Calculated results with some random noise added

* SiGe [F-43m], F migration by the interstitial mechanism, ordered zinc-blende, charge +1: approximate r2SCAN (remark: At the lowest form or the saddle a carrier is only weakly bound, and spreads over much of the supercell) migration barrier (in all three dimensions) 1.04 eV
* cuprite Cu2O, diffusing Zn interstitials in charge state +2: approximate r2SCAN (remark: In r2SCAN a form with the displaced host atom further from the guest, or the host further rearranged, lies up to 0.1 eV below the lowest compact form; The lowest form's or the saddle's largest moves, in the smaller cell and then in HSE06, add up to over 0.8 Å, so HSE06's value is less sure) migration barrier (in all three dimensions) 0.26 eV
* zinc-blende GaSb, Be on Ga's site next to Te on Sb's site: approximate HSE06 complex binding energy with E_F at mid-gap 0.76 eV
* MgO [Fm-3m], Ti at a Mg site: approximate HSE06 thermodynamic +2/+1 level above the valence band 2.96 eV
* zircon, ZrSiO4, La_Zr-N_O complex: approximate HSE06 (remark: La_Zr–N_O(+3) may not be converged; the host may rearrange around La_Zr–N_O(+3); the host may rearrange around N_O(+4)) binding energy (positive if they attract) (La_Zr(-1) + N_O(+4) → La_Zr–N_O(+3)) 1.4 eV
* β-Ga2O3, Be on Ga's site next to S on O's site: approximate HSE06 transition level above valence band (+1/-1) 1.66 eV
* monoclinic ZrO2 [P21/c], Ge substituting for Zr as a nearest neighbour of a single Ti atom replacing Zr: approximate HSE06 binding energy of the +1 complex 0.17 eV
* InP, Mg_In with a neighbouring V_In [-4], zinc-blende: approximate HSE06 (remark: The guest and the vacancy have formal charges of one sign, so they may repel, and be kept together only by the definition; In r2SCAN a form with the empty site further from the guest, or the host further rearranged, lies up to 0.2 eV below the lowest compact form) diffusion barrier (in all three dimensions) 1.86 eV
* fluorite CaF2, Ni_int with charge 0: approximate HSE06 rate-limiting migration barrier (in all three dimensions) 0.62 eV
* InGaZnO4 [P2/m], nearest-neighbor pair of tin in place of one indium atom and a fluorine atom occupying an oxygen site, an ordered alloy: approximate HSE06 neutral binding energy 0.46 eV
* α-Al2O3, nearest-neighbour pair of Ge at a site normally held by Al and one O atom in an interstitial position: approximate HSE06 +1/-1 charge-state transition energy above the VBM 3.55 eV
* α-quartz SiO2, B at a site normally held by Si immediately neighbouring the C_O substitutional defect: approximate HSE06 neutral binding energy 3.39 eV
* alpha-GaN, Fe-on-Ga substitution in the first coordination shell of C on the N sublattice: approximate HSE06 0/-1 thermodynamic level (from VBM) 1.42 eV
* HfZrO4 [Pc], -1 state of As in interstitial configuration, ordered ferroelectric: approximate r2SCAN diffusion barrier (along [0 0 1]) 1.09 eV
* Si3N4, mobile interstitial Al in the +1 charge state, β-phase: approximate HSE06 migration barrier (along [0 0 1]) 0.68 eV
* BN [F-43m], Co_i carrying total charge 0, zinc-blende, unpaired electrons: 1: approximate r2SCAN migration barrier (in all three dimensions) 1.16 eV